Values estimated by a neural network for possibly hypothetical materials (not simulated directly):

| formula | space group | functional | E_form [eV atom⁻¹] |
|---|---|---|---|
| I2Ir2O7 | Fd-3m, cubic | ML-r²SCAN | -0.41 |